Properties predicted by machine learning

## Ti7GeO16 (Immm), Cl on O's site, in the growth that favours it most
ML-r²SCAN with HSE06 band edges results
remark: further charges may be stable
ΔH_f (E_F = E_VBM + E_g/2): 1.1 eV